Task: estimate the ML-r2SCAN meta-GGA result for Sr at infinite dilution in zinc (P6₃/mmc).
Answer: heat of solution from its element 0.90 eV